ML-r2SCAN+rVV10 predicts that the Nb₃Cl₈ homobilayer (remark: this method failed a lab check) has a work of separation of 0.232 J/m².
ML-r2SCAN+rVV10 gives the Pb₃As₂Te₆ homobilayer (remark: this method failed a lab check) a work of separation of 0.349 J/m².